crystal	symmetry	system	theory	remark	result
tetragonal LiBO2	-	Cu-on-Li substitution (Cu_Li), growth conditions most conducive to defect formation	ML-r²SCAN with HSE06 band edges	further charges may be stable	formation energy with Fermi level in mid gap 1.44 eV
KAg2NbSe4	Ama2	Hf on Nb's site	an ML model of the study of a defect (r²SCAN+rVV10, against HSE06's band edges, with one trapped carrier's self-interaction removed)	further charges may be stable	defect's formation energy in mid-gap, under the growth that favours it 0.39 eV
AgAlSeS	No. 9	N-on-Se substitution (N_Se), growth conditions most conducive to defect formation	ML-r²SCAN with HSE06 band edges	further charges may be stable	formation energy with Fermi level in mid gap 2.20 eV
Ba2Ca4B3N6F3	Pnma	Si on N's site, in the growth that favours it most	ML-r²SCAN with HSE06 band edges	further charges may be stable	formation energy with Fermi level in mid gap 3.61 eV
ZnSiO3	No. 15	Cl-on-O substitution (Cl_O), growth conditions most conducive to defect formation	ML-r²SCAN with HSE06 band edges	further charges may be stable	formation energy with Fermi level in mid gap 1.23 eV
Nb3Sb2Te5	No. 217	F-on-Te substitution (F_Te), growth conditions most conducive to defect formation	ML-r²SCAN with HSE06 band edges	further charges may be stable	formation energy with Fermi level in mid gap 2.36 eV
Cu2CdSnTeSe3	No. 8	Sb-on-Sn substitution (Sb_Sn), growth conditions most conducive to defect formation	ML-r²SCAN+rVV10 with HSE06 band edges	further charges may be stable	formation energy with Fermi level in mid gap 0.68 eV
Ag2ZnIn2S5	No. 8	Au-on-Zn substitution (Au_Zn), growth conditions most conducive to defect formation	ML-r²SCAN with HSE06 band edges	further charges may be stable	formation energy with Fermi level in mid gap 0.57 eV